monolayer WSSe (S side down) in contact with Ti₂CCl₂ / ML-r²SCAN+rVV10 / unrelaxed W_sep 0.29 J/m²